Estimates, from a fitted model

# ML-estimated E_g [electron volts]; ML-estimated bulk modulus [gigapascals]; ML-estimated ε_0; ML-estimated modulus of rigidity [GPa]; ML-estimated volume per atom [Å³]
Nd3WCl2.99F0.01O6 (P63/m): 3.6 110 18 50 15.3
KCuSn0.5Ge0.5Se3: 1.4 26 11 13 27
GaS9SbYb4 (No. 41): 1.8 61 17 27 22
Ag2.03Zn1.04Ge0.6402Si0.0198Sn0.31Se4: 1.5 50 10 17 25
KBi0.02Sb0.98 (P21/c): 0.8 16 13 7.4 38
ZnHgS2: 1.7 65 13 24 22
Pb0.85Sr0.15Se: 0.61 51 150 26 29
GaAs0.47P0.53: 2.0 80 12 51 21